# Predictions of a model fitted to DFT for materials that may not exist

With ML-r²SCAN, we obtain for Au2IrSe5 (No. 14) a magnitude of the spin polarization at the Fermi level of 3.0 %.
With ML-r²SCAN, we obtain for Hf7Cu3 (No. 186) a magnitude of the spin polarization at the Fermi level of 4.6 %.